P4/nmm SnO(001)/Fd3̄m ZnAl₂O₄(110) interface, lattice match 2 / ML-r2SCAN+rVV10 (remark: this method failed a lab check) / work of separation (WoS) 0.59 J/m^2
P6₃/mmc Ta₂GaC(0001)/R3̄m B₁₃C₂(0001) interface / ML-r2SCAN+rVV10 (remark: this method failed a lab check) / work of separation (WoS) 5.79 J/m^2
I4̄2d CuGaSe₂(101)/I4̄ ZnIn₂Te₄(100) interface / ML-r2SCAN+rVV10 (remark: this method failed a lab check) / work of separation (WoS) 0.41 J/m^2
F4̄3m SiC(110)/P2₁3 RuSi(110) interface, lattice match 2 / ML-r2SCAN+rVV10 (remark: this method failed a lab check) / work of separation (WoS) 3.47 J/m^2
P4/mmm FePt(100)/R3̄m Ba₃As₂O₈(011̄2) interface / ML-r2SCAN+rVV10 (remark: this method failed a lab check) / work of separation (WoS) 1.11 J/m^2
Pmn2₁ Cu₂MgSiS₄(010)/I4̄ Ti₃Ge(101) interface / ML-r2SCAN+rVV10 (remark: this method failed a lab check) / work of separation (WoS) 2.12 J/m^2
Fm-3m Cs2PtCl6(110) on P-4m2 InGaP2(100) [zincblende (110)] / ML-r2SCAN+rVV10 (remark: this method failed a lab check) / work of separation (WoS) 0.29 J/m^2
Fm3̄m Pt(111)/Pnma SrCaGe(100) interface / ML-r2SCAN+rVV10 (remark: this method failed a lab check) / work of separation (WoS) 2.47 J/m^2